P21/m MoTe2(001) on R-3 ZnPdF6(01-12) by ML-r2SCAN+rVV10 with HSE06 band edges (remark: this method failed a lab check) → n-type SBH 0.5 eV
Ag₂F(011̄1) (P3̄m1) contact on Cu₂O(110) (Pn3̄m) by ML-r2SCAN+rVV10 with HSE06 band edges (remark: this method failed a lab check) → n-type SBH 1.0 eV
TaMoN(001) (P4/nmm) contact on SiO₂(001) (P4₁2₁2) by ML-r2SCAN+rVV10 with HSE06 band edges (remark: this method failed a lab check) → n-type SBH 2.9 eV
Pm-3m PrMg(100) on Immm K2PtS2(013), fit 2 by ML-r2SCAN+rVV10 with HSE06 band edges (remark: this method failed a lab check; 4f levels left out) → n-type SBH 0.4 eV
V₃Sb(111) (Pm3̄n) contact on BeAl₂O₄(010) (Pnma) by ML-r2SCAN+rVV10 with HSE06 band edges (remark: this method failed a lab check) → n-type SBH 3.2 eV
ZrTe(101̄0) (P6̄m2) contact on SrHfO₃(010) (Pnma) by ML-r2SCAN+rVV10 with HSE06 band edges (remark: this method failed a lab check) → n-type SBH 3.6 eV
P6/mmm SrPd5(10-10) on R-3m BaTiF6(11-20) by ML-r2SCAN+rVV10 with HSE06 band edges (remark: this method failed a lab check) → n-type SBH 0.5 eV
CuAl₂(110) (I4/mcm) contact on GaF₃(0001) (R3̄c) by ML-r2SCAN+rVV10 with HSE06 band edges (remark: this method failed a lab check) → n-type SBH 1.2 eV
Fm-3m Au(100) on I4/mmm CsAuCl3(001) by ML-r2SCAN+rVV10 with HSE06 band edges (remark: this method failed a lab check) → n-type SBH 0.2 eV
NbSe₂(0001) (P6₃/mmc) contact on HfZrO₄(001) (P2₁) [ferroelectric hafnia (100)], fit 2 by ML-r2SCAN+rVV10 with HSE06 band edges (remark: this method failed a lab check) → n-type SBH 2.9 eV
Fm-3m Pt(100) on R-3m NaScO2(0001) by ML-r2SCAN+rVV10 with HSE06 band edges (remark: this method failed a lab check) → n-type SBH 4.8 eV
Pm-3m HfRu(100) on Pnnm OsP2(101), fit 2 by ML-r2SCAN+rVV10 with HSE06 band edges (remark: this method failed a lab check) → n-type SBH 0.7 eV
Pd₇Se₄(010) (P2₁2₁2) contact on BiGaO₃(001) (Pcca) by ML-r2SCAN+rVV10 with HSE06 band edges (remark: this method failed a lab check) → n-type SBH 0.9 eV
Tl(101̄1) (P6₃/mmc) contact on YCuO₂(112̄2) (P6₃/mmc) by ML-r2SCAN+rVV10 with HSE06 band edges (remark: this method failed a lab check) → n-type SBH 2.1 eV
TaNi₃(010) (Pmmn) contact on SiGe(110) (F4̄3m) by ML-r2SCAN+rVV10 with HSE06 band edges (remark: this method failed a lab check) → n-type SBH 0.8 eV
Ta₂AlC(0001) (P6₃/mmc) contact on Ge₃N₄(101̄0) (P31c) by ML-r2SCAN+rVV10 with HSE06 band edges (remark: this method failed a lab check) → n-type SBH 1.2 eV